## Al$_6$Zn$_4$Pd$_2$Au$_3$ (space group C2/m, No. 12)
ML-r2SCAN results
light transmittance τ$_v$ of a 10 nm layer: 21.2 %

## La$_2$Cu$_4$Sn$_3$Ag (space group P$\bar{4}$m2, No. 115)
ML-r2SCAN results
light transmittance τ$_v$ of a 10 nm layer: 29.8 %